KxNa1−xTaO3 (x = 0.5)/CaZrO3 interface, strained to PbHfO3 (001)
functional: an ML model of a dielectric-dependent hybrid + SOC
remark: this method failed a lab check
hole barrier from the first layer into the second: 0.51 eV

Ba2GeSe (Cmcm)
functional: ML-r2SCAN meta-GGA
predicted band gap: 0.00 eV

amorphous Hf42Al32Ti19Sr7 oxide
functional: ML-r2SCAN meta-GGA
remark: a learned potential made the glass
static dielectric constant: 16.4

Ga10O19Si2 (No. 36), O self-interstitial, at the defect's most favorable μ limit
functional: ML-r²SCAN with HSE06 band edges
remark: further charges may be stable
formation energy with Fermi level in mid gap: 2.60 eV

Al2BaP4Sr2(201) surface (No. 12)
functional: ML-r2SCAN meta-GGA
surface energy: 0.59 J/m2

Cl8Co2CsTl (No. 1)
functional: ML-r²SCAN+rVV10
formation energy: -1.14 eV/atom

InSe2Y (No. 166)
functional: ML-r²SCAN+rVV10
formation energy: -1.51 eV/atom

ordered Hf0.5Zr2.5In2 (No. 123)
functional: ML-r2SCAN meta-GGA
shear modulus: 48.5 GPa

a-GeAsTeSe (atomic ratio Ge:As:Te:Se = 12:47:15:26)
functional: ML-r²SCAN+D3
remark: a learned potential made the glass
predicted gap without tail states: 1.32 eV

ordered Ge0.5Si0.5S2 (No. 82), O-on-S substitution
functional: ML-HSE06 hybrid DFT
remark: further charges may be stable
transition level above valence band (+1/0): 0.15 eV

film of Zr3Si on Al2O3, with 2 O/nm² at the interface
functional: ML-r2SCAN meta-GGA
remark: a learned potential made the glass; this method failed a lab check
effective work function: 3.70 eV

Lu3AlO6 (R-3)
functional: ML-r²SCANh
static dielectric constant: 11.3